formula & symmetry & system & functional & remark & result \\
\hline
Ba2FIn4Sn3 & P-4m2 & - & ML-r2SCAN & - & estimated band gap 0.00 eV \\
orthorhombic Ca2 Pd2 Sn1 & Immm, orthorhombic & - & ML-r2SCAN & - & plasma frequency 4.37 eV \\
TiNiGa/Ge(001) Schottky junction & - & - & ML-r²SCAN with HSE06 band edges & this method failed a lab check & electron barrier 0.46 eV \\
rhombohedral Ge2 P2 S6 & R$\bar{3}$, rhombohedral & - & ML-r²SCAN+rVV10 & - & estimated band gap 1.66 eV \\
rhombohedral La2 Mg1 Pt1 Se6 & R$\bar{3}$, rhombohedral & - & ML-r2SCAN & - & energy of formation -1.52 eV per atom \\
orthorhombic Mn2 O15 Sc6 Ti1 & P222, orthorhombic & $\mathrm{Mg_{Ti}}$ & ML-HSE06 & further charges may be stable & transition level above valence band (0/-1) 0.63 eV \\
C14H28N2O12Zn & P-1 & - & ML-r²SCAN+rVV10 & - & shear modulus 9.0 GPa \\
Zr$_{0.78}$Al$_{0.12}$Hf$_{0.1}$O$_{1.411}$N$_{0.353}$ glass & - & - & ML-r2SCAN & a learned potential made the glass & static dielectric constant 24.3 \\
rhombohedral Bi2 O2 Pb1 S2 & R$\bar{3}$m, rhombohedral & - & ML-r²SCAN+rVV10 & - & mean electron mass 0.250 electron masses \\
W(110) deposited on B-terminated TaB$_{2}$(0001) & - & - & ML-r²SCAN+rVV10 & this method failed a lab check & work of separation 5.20 J/m² \\
trigonal C8 Lu6 Nb3(2$\bar{1}$$\bar{1}$1) & P$\bar{3}$1m, trigonal & - & ML-r2SCAN & - & work function 3.57 eV \\
Zn$_{0.1875}$Cd$_{0.8125}$Se/Cd$_{0.1875}$Mg$_{0.8125}$Se$_{0.8125}$Te$_{0.1875}$ heterojunction, (001) orientation, at the in-plane lattice constant of In$_{0.5}$Al$_{0.5}$As & - & - & ML-HSE06 with spin–orbit coupling & this method failed a lab check & electron barrier from the first layer into the second 0.91 eV \\
Al$_{36}$Te$_{64}$ glass & - & - & ML-r2SCAN & a learned potential made the glass & static dielectric constant 12.8 \\
amorphous Al43Si32La25 oxide & - & - & ML-r2SCAN & a learned potential made the glass & estimated gap with tail states 4.34 eV \\
a-Al$_{0.5}$Ba$_{0.5}$O$_{1.07}$N$_{0.12}$/SiGe interface & - & - & ML-r²SCAN with hybrid band edges & a learned potential made the glass; this method failed a lab check & electron barrier 1.72 eV \\
amorphous Y53Al39Ti8 oxide & - & - & ML-r²SCAN+rVV10 & a learned potential made the glass & Young's modulus 120 GPa \\